Within ML-r²SCAN with HSE06's shift, amorphous Ge68Hf17Ti9Bi6 oxide (remark: a learned potential made the glass; this method failed a lab check) is found to have a predicted Tauc band gap of 4.71 eV.
Rb3Mg2BeH9 in I4/mmm was studied in ML-r²SCAN+rVV10, where its predicted electronic band gap equals 3.72 eV.